NaAuIn3Pb (P4/nmm) / ML-DFT-r2SCAN / negative ratio of transverse to axial strain: 0.364
ScMnSb₂ (Pbam) / ML-DFT-r2SCAN / negative ratio of transverse to axial strain: 0.239
ZrGe₆Sn₆ (P6/mmm) / ML-DFT-r2SCAN / negative ratio of transverse to axial strain: 0.272
MoAu₆In (Fddd) / ML-DFT-r2SCAN / negative ratio of transverse to axial strain: 0.414
BaIn₂P₂ (R3̄m) / ML-r²SCAN+rVV10 / negative ratio of transverse to axial strain: 0.235
CoNi₂Sn₄ (R3̄m) / ML-DFT-r2SCAN / negative ratio of transverse to axial strain: 0.279
Ir2MnAl (P4/mmm) / ML-DFT-r2SCAN / negative ratio of transverse to axial strain: 0.288
CaLa₂GdS₄ (P2/m) / ML-DFT-r2SCAN / negative ratio of transverse to axial strain: 0.260